BaRh2Sn3 (Cmcm) was studied in ML-r2SCAN+rVV10, where its predicted band gap equals 0.00 eV.

Within ML-r2SCAN, BaLaPt2Si6 (Amm2) is found to have a formation energy per atom of -0.73 eV/atom.

a TiAl3 contact on Si(110), with Hf segregation was studied in ML-r2SCAN with HSE06 band edges (remark: this method failed a lab check), where its n-type barrier height equals 0.36 eV.

Within ML-r2SCAN on a learned potential's paths, tin vacancy diffusion in SnSi3O8 (P3221) (ion charge: 2, path: the easiest) is found to have a migration energy barrier of 1.69 eV.

The (01-12) surface of MgTiO3 (R3c) was studied in ML-r2SCAN, where its specific surface energy equals 1.46 J m⁻².

the junction between InP0.6875As0.3125 and In0.125Al0.875As0.125Sb0.875 on a (110) AlP0.125Sb0.875 substrate was studied in ML-HSE06 + spin-orbit coupling (remark: this method failed a lab check), where its conduction band lineup (In0.125Al0.875As0.125Sb0.875 measured from InAs0.3125P0.6875) equals 1.11 eV.

antimonene monolayer contacted by Ag(111) was studied in ML-r2SCAN+rVV10, where its work of separation without relaxation equals 0.90 J m⁻².

SrCa3Se4 (Imm2) was studied in ML-r2SCAN, where its electronic contribution to the dielectric constant from r2SCAN equals 4.95.

the junction between In0.0625Al0.9375As0.8125P0.1875 and In0.375Al0.5Ga0.125As on a (001) In0.25Al0.75As substrate was studied in ML-HSE06 + spin-orbit coupling (remark: this method failed a lab check), where its conduction band lineup (In0.375Al0.5Ga0.125As measured from In0.0625Al0.9375As0.8125P0.1875) equals 0.01 eV.

Within ML-PBEsol, Hf6ZnIn4Mo (R3m) is found to have a ρ(300 K) of 78 micro-ohm cm.

Within ML-r2SCAN, LaAlN (P4/nmm) is found to have a ρ(300 K) of 32.9 micro-ohm cm.

BaRu2Ga2C (P4/mmm) was studied in ML-r2SCAN, where its plasma energy ħω_p equals 3.17 eV.

Within ML-r2SCAN, spinel CdSc2S4 (111) is found to have an ionization energy of 5.08 eV.

Within ML-PBEsol, Hf2Zr3Sc24Zn16N30 (R-3) is found to have a bulk modulus B_0 of 161 GPa.

Within ML-r2SCAN+rVV10, C9H10N2 (102) (P21) is found to have an ionization energy of 5.20 eV.

Within ML-r2SCAN, Ti4Fe3Rh (001) (P4/mmm) is found to have an E_vac − E_F of 3.90 eV.

Within ML-r2SCAN+U, the (011) surface of MnSeO3 (P21/c) (from the bulk band edges) is found to have an ionization energy of 5.77 eV.

CuC6N2H16Br4 (P-1) was studied in ML-HSE06, where its predicted band gap equals 2.24 eV.

C4H22N3O10Pr (P-1) was studied in ML-r2SCAN+rVV10, where its conduction-band effective mass equals 4.0 mₑ.

Ba2Nb2O7 (C2/m) was studied in ML-r2SCAN, where its hole effective mass m_p* equals 3.08 mₑ.

Within ML-r2SCAN, GeSi9 (P-4) is found to have an electronic contribution to the dielectric constant from r2SCAN of 11.9.

amorphous Ga19As23Te29S29 (at.%) was studied in an ML model of a learned potential, where its density equals 4.45 g/cm3.

KNaBaGeS4 (Cc) was studied in ML-r2SCAN, where its r2SCAN-BTE orientationally averaged lattice thermal conductivity at 300 K in the isotopically pure limit equals 0.62 W/m·K.

crystalline Cu3Pd on amorphous HfO2 with 2 O/nm² between them was studied in ML-r2SCAN (remark: a learned potential made the glass; this method failed a lab check), where its effective work function equals 5.33 eV.